These calculated values have been blurred a little, so none is exact

HfO2 [Pca21], C on O's site next to F on O's site by approximate hybrid DFT (HSE06) => binding energy Eb (C_O^{2-} + F_O^{-} -> (C_O-F_O)^{3-}, positive means attraction) 0.2 eV